crystal & symmetry & system & functional & remark & result \\
\hline
Rh2Si on GaN(10-10) & - & - & ML-r²SCAN & - & interface energy per unit area 1.68 J/m² \\
Cs5AuCl4 & I4/mmm & - & ML-r²SCAN+rVV10 & - & conduction-band effective mass 0.58 m0 \\
glassy Sn$_{55}$As$_{12}$Te$_7$Se$_{26}$ & - & - & ML-r²SCAN with HSE06's shift & a learned potential made the glass; this method failed a lab check & predicted Tauc gap 0.27 eV \\
Lu$_2$GeO$_5$ & P2$_1$/c & (001) slab, from the bulk band edges & ML-HSE06 & - & valence band maximum below the vacuum level 7.41 eV \\
stack with a mixed oxide of polonium (75%) and molybdenum (25%) between amorphous SiO$_2$ and amorphous HfO$_2$ & - & - & ML-r²SCAN & a learned potential made the glass; this method failed a lab check; the HfO2 is largely crystalline & V$_t$ shift -0.862 V \\
lithium phosphide (0001)/zinc thiogallate (100) stack & - & - & ML-r²SCAN+rVV10 & this method failed a lab check & separation work 0.52 J/m² \\
Nb3Pt on AlGaN2(0001) & - & - & ML-r²SCAN & - & interface energy per unit area 0.85 J/m² \\
Hg$_{15}$BeTe$_{16}$ (mercury beryllium telluride) & Im$\bar{3}$m & (110) slab & ML-r²SCAN & - & surface formation energy 0.14 J/m² \\
interface between copper and gallium arsenide (001) & - & - & ML-r²SCAN & - & interface energy per unit area 1.19 J/m² \\
Ba$_2$ZrS$_4$ (001)/gallium arsenide (110) & - & - & ML-r²SCAN+rVV10 with HSE06 band edges & - & VBO (Ba$_2$ZrS$_4$ − GaAs) -1.30 eV \\
BaLaMg2Rh & P4/mmm & - & ML-r²SCAN & - & shear modulus G 20.8 GPa \\
Na6Hf2O7 & C2/c & temperature: 300 & ML-r²SCAN & - & isotopically pure average lattice thermal conductivity at 300 K (r2SCAN, BTE) 3.6 W m-1 K-1 \\
MgSe (magnesium selenide) & R3m & - & ML-r²SCAN+rVV10 & - & hole eff. mass 1.55 m0 \\
lithium phosphate (110) (lithiophosphate structure) with an antimony (0001) overlayer & - & - & ML-r²SCAN+rVV10 with HSE06 band edges & - & n-SBH 5.33 eV \\
RuRh$_3$Be$_{16}$Al$_4$ intermetallic & P3m1 & - & ML-r²SCAN, quasi-harmonic to first order & - & mean linear thermal expansion coefficient at 300 K from r2SCAN 8.6 ppm/K \\
glassy Ge$_{18}$Se$_{57}$Te$_{25}$ & - & - & ML-r²SCAN+rVV10 & a learned potential made the glass & mass density (ρ) 4.63 g/cc \\